These calculated values have been blurred a little, so none is exact

When gallium at the tin position complexed with a hydrogen interstitial (Ga_Sn–H_i) in rutile SnO2 [P4_2/mnm, #136] is calculated with approximate hybrid DFT (HSE06), the complex binding energy for EF = Ev + Eg/2 (positive = bound) is 0.91 eV.
When vanadium (V, which isn't a vacancy) on Si's site next to interstitial C in 4H-SiC [P63mc] is calculated with approximate hybrid DFT (HSE06), the complex binding energy for (vanadium_Si–C_i)⁰ from vanadium_Si⁰ + C_i⁰ (positive = bound) is 2.79 eV.
When substitutional carbon complexed with substitutional tellurium (CSi–TeSi) in diamond cubic Si is calculated with approximate hybrid DFT (HSE06), the complex binding energy for p-type limit, EF = Ev (positive = bound) is -0.54 eV.
We ran approximate DFT (r2SCAN) on chlorine interstitial migration in monoclinic ZrO2 [P2_1/c, #14] (monoclinic, singly positive) (remark: The r2SCAN search in 96 sites also met a path whose top is at only about 1.2 eV) and found that its (1 0 0) in-plane migration barrier is 1.78 eV.
When N on O's site next to a vacancy of O in ZrSiO4 [I41/amd] is calculated with approximate hybrid DFT (HSE06) (remark: N_O–v_O(+1) has rearranged away from the named sites), the complex binding energy for (N_O–V_O)¹⁺ from N_O¹⁻ + V_O²⁺ (positive = bound) is 0.76 eV.
We ran approximate hybrid DFT (HSE06) on carbon at the oxygen position complexed with silicon at the hafnium position (CO–SiHf) in orthorhombic HfO2 [Pca2_1, #29] (remark: some electrons of C_O–Si_Hf(-4) may be the host's own) and found that its (4-/2-) thermodynamic transition level above the valence band edge is 5.6 eV.
When substitutional magnesium complexed with substitutional sulfur (MgC–SC) in cubic diamond (C) is calculated with approximate hybrid DFT (HSE06), the complex binding energy for (Mg_C–S_C)²⁺ from Mg_C⁰ + S_C²⁺ (positive = bound) is 2.18 eV.
When scandium at the aluminum position complexed with yttrium at the aluminum position (ScAl–YAl) in wurtzite AlN is calculated with approximate hybrid DFT (HSE06), the complex binding energy for (Sc_Al–Y_Al)¹⁻ from Sc_Al⁰ + Y_Al⁰ + e⁻ (positive = bound) is 0.52 eV.
When a vacancy of B next to a vacancy of N in h-BN [P63/mmc] is calculated with approximate hybrid DFT (HSE06), the acceptor ionization energy (1-/0) is 2.79 eV.
When a vacancy of Ga next to a vacancy of P in zinc-blende GaP [F-43m] is calculated with approximate hybrid DFT (HSE06), the (0/1+) thermodynamic transition level above the valence band edge is 0.59 eV.
We ran approximate hybrid DFT (HSE06) on gallium at the aluminum position complexed with an oxygen vacancy (GaAl–VO) in theta-Al2O3 [C2/m, #12] (remark: Ga_Al–v_O(+2) has rearranged away from the named sites) and found that its complex binding energy for (Ga_Al–V_O)²⁺ from Ga_Al⁰ + V_O²⁺ (positive = bound) is 0.14 eV.
We ran approximate hybrid DFT (HSE06) on nitrogen at the arsenic position complexed with a hydrogen interstitial (N_As–H_i) in zinc-blende GaAs and found that its complex binding energy for neutral defects (positive = bound) is 1.82 eV.
We ran approximate hybrid DFT (HSE06) on gallium at the hafnium position complexed with scandium at the hafnium position (GaHf–ScHf) in monoclinic ordered Hf0.5Zr0.5O2 [Pc, #7] (modeled as an ordered alloy) (remark: the host may rearrange around Ga_Hf–Sc_Hf(+1); a lower state of Ga_Hf–Sc_Hf(+1) may be missing; the host may rearrange around Ga_Hf–Sc_Hf(0)) and found that its (0/1+) thermodynamic transition level above the valence band edge is 0.56 eV.
We ran approximate hybrid DFT (HSE06) on carbon at the silicon position complexed with a germanium vacancy (CSi–VGe) in zinc-blende Si0.5Ge0.5 [F-43m, #216] (modeled as an ordered alloy) (remark: C_Si–v_Ge(-1) can rearrange into a lower defect; C_Si–v_Ge(-2) can rearrange into a lower defect) and found that its (2-/1-) thermodynamic transition level above the valence band edge is 1.14 eV.
When Co migration by the interstitial mechanism in LaAlO3 [R-3c] (rhombohedral, charge 0, unpaired electrons: 1) is calculated with approximate hybrid DFT (HSE06), the Em (3D) is 1.44 eV.
When aluminum at the gallium position complexed with magnesium at the gallium position (AlGa–MgGa) in monoclinic Ga2O3 is calculated with approximate hybrid DFT (HSE06), the complex binding energy for n-type limit, EF = Ec (positive = bound) is 0.29 eV.